Predictions of a model fitted to DFT for real and hypothetical materials (not calculations):

Bi$_8$FeSi$_7$O$_{28}$ [P1]
functional: ML-r2SCAN meta-GGA
density: 6.44 g/cm³